# Output of a DFT surrogate for known or invented materials

We ran ML-r2SCAN+U on monoclinic Fe2RhO3(BO3) in Pm, #6 and found that its m_h is 3.7 m_e.
We ran ML-r2SCAN+rVV10 on orthorhombic Ca5Se4O in Immm, #71 and found that its m_h is 0.79 m_e.
We ran ML-r2SCAN+U on monoclinic manganese gallate in C2/m, #12 and found that its m_h is 3.9 m_e.
When V2Zn2FeCoO10 in P-1 is calculated with ML-r2SCAN+U, the m_h is 8.0 m_e.